The following values are all machine-learning estimates of the named functional's results, rather than calculations or measurements. Some random noise has been added.

For a system consisting of Fe in an interstitial position next to N-site Br in zinc-blende BN, the surrogate hybrid DFT (HSE06) binding energy (positive if they attract) (between neutral defects) is -0.5 eV.
Within the surrogate hybrid DFT (HSE06) approximation, the binding energy (positive if they attract) (between neutral defects) for the (Br_{Si}–Au_{i}) defect complex in elemental silicon-I takes the value about 2.2 eV.
According to surrogate r2SCAN+rVV10, the relaxed separation work for the niobium(110)/Ti-terminated Mn5Si3-structured pentatitanium trisilicide (0001) junction incorporating 1.0e15 atoms/cm² of boron (remark: this method has passed no lab check, and failed one on pairs that react) equals about 4.63 J m⁻².
For the relaxed work of separation (cost per unit area of detaching the film, with the impurity on the more favourable face) for the cobalt(0001)-on-Al-terminated 211 MAX-structured Ti₂AlC(0001) interface carrying 6.9e14 hydrogen atoms per square centimetre (remark: this method has passed no lab check, and failed one on pairs that react), the surrogate r2SCAN+rVV10 value is 3.2 J m⁻².
With the surrogate DFT (r2SCAN) functional, the dopant segregation energy for the gallium-on-Si substitution located at the silicon(111)/YRh boundary (remark: an idealized interface) works out to -0.95 eV.
The surrogate hybrid DFT (HSE06) number for the pair binding energy of manganese occupying one W site immediately neighbouring arsenic at a site normally held by Se in 1L tungsten diselenide (remark: all defects neutral) is 1.0 eV.
For the segregation energy (best interface site versus semiconductor bulk, negative values favour pile-up) of the platinum monogermanide/silicon(100) heterointerface hosting one copper atom in an interstitial position (remark: an idealized interface), surrogate DFT (r2SCAN) yields -1.1 eV.
